Neural-network predictions for materials that may not exist

KLi₂YAs₂ (P3̄m1) by ML-r2SCAN shifted to the HSE06 gap → 589 nm refractive index 3.68
NaLi₃TiTe₄ (Pmm2) by ML-r2SCAN shifted to the HSE06 gap → 589 nm refractive index 2.78
Li(N₂H₄)₂(AlH₄) (Pca2₁) by ML-r2SCAN+rVV10 shifted to the HSE06 gap → 589 nm refractive index 1.57
Rb₈Zn₃PdS₈ (Pca2₁) by ML-r2SCAN+rVV10 shifted to the HSE06 gap → 589 nm refractive index 2.10
CsSrRhCl₆ (P3̄1c) by ML-r2SCAN+rVV10 shifted to the HSE06 gap → 589 nm refractive index 1.75
NiN₃O₉ (Pccn) by ML-r2SCAN+U shifted to the HSE06 gap → 589 nm refractive index 1.85
Sb₁₀Te₂Se₆S₄O₃ (P1̄) by ML-r2SCAN+rVV10 shifted to the HSE06 gap → 589 nm refractive index 4.63
RbRuIrO₆ (C2) by ML-r2SCAN+U shifted to the HSE06 gap → 589 nm refractive index 2.82
Cs₂FeYS₄ (Fddd) by ML-r2SCAN+rVV10 shifted to the HSE06 gap → 589 nm refractive index 2.29
Sr₃TcN₃ (Cmcm) by ML-r2SCAN shifted to the HSE06 gap → 589 nm refractive index 2.61
C₁₀H₁₄Cl₂MnN₂Se₂ (P1̄) by ML-r2SCAN+rVV10 shifted to the HSE06 gap → 589 nm refractive index 1.84
Ag2TcBr6 (Pmm2) by ML-r2SCAN+rVV10 shifted to the HSE06 gap → 589 nm refractive index 2.77
Cs₂Li₂HfSe₄ (F4̄3m) by ML-r2SCAN+rVV10 shifted to the HSE06 gap → 589 nm refractive index 2.11
K2PdF6 (R3c) by ML-r2SCAN shifted to the HSE06 gap → 589 nm refractive index 1.65
Ba5Bi2OTe (P4/mmm) by ML-r2SCAN shifted to the HSE06 gap with spin–orbit coupling → 589 nm refractive index 3.13
Ca₄CoO₆ (Pbam) by ML-r2SCAN+U shifted to the HSE06 gap → 589 nm refractive index 2.34
K₄BrClF₂ (Imma) by ML-r2SCAN+rVV10 shifted to the HSE06 gap → 589 nm refractive index 1.53
Pd₂ZrO₄ (C2) by ML-r2SCAN shifted to the HSE06 gap → 589 nm refractive index 3.13
CdInSbS (P3m1) by ML-r2SCAN+rVV10 shifted to the HSE06 gap → 589 nm refractive index 3.28
TlAuHfS₃ (Cmcm) by ML-r2SCAN shifted to the HSE06 gap → 589 nm refractive index 3.50
Cs₂Rb₂OsO₄ (P2) by ML-r2SCAN shifted to the HSE06 gap → 589 nm refractive index 1.90
Tl₂VBr₂Cl₄ (I4/m) by ML-r2SCAN+U+rVV10 shifted to the HSE06 gap → 589 nm refractive index 2.60
ordered LaI₀.₅Cl₂.₅ (Pm) by ML-r2SCAN+rVV10 shifted to the HSE06 gap → 589 nm refractive index 2.02
NaLi₂LuCl₆ (R3) by ML-r2SCAN shifted to the HSE06 gap → 589 nm refractive index 1.73
BaCaSbI (R3m) by ML-r2SCAN+rVV10 shifted to the HSE06 gap → 589 nm refractive index 3.05
C₇H₅Cl₂NO (P2₁2₁2₁) by ML-r2SCAN+rVV10 shifted to the HSE06 gap → 589 nm refractive index 1.83
LiReO2F4 (P-421m) by ML-r2SCAN+rVV10 shifted to the HSE06 gap → 589 nm refractive index 1.83
BiGdV2O8 (I-4m2) by ML-r2SCAN shifted to the HSE06 gap → 589 nm refractive index 2.23
Sr₅GeTe₆ (C2/m) by ML-r2SCAN+rVV10 shifted to the HSE06 gap → 589 nm refractive index 2.85
ordered Bi₂Se₁.₅S₁.₅ (Pmc2₁) by an ML model of an independent-particle absorption spectrum (r2SCAN, shifted to HSE06's gap) → 589 nm refractive index 4.88
K3NaTe8Mo6 (P-1) by ML-r2SCAN shifted to the HSE06 gap → 589 nm refractive index 4.00
Rb₂Ni₂PdCl₈ (P6₃mc) by ML-r2SCAN+rVV10 shifted to the HSE06 gap → 589 nm refractive index 1.88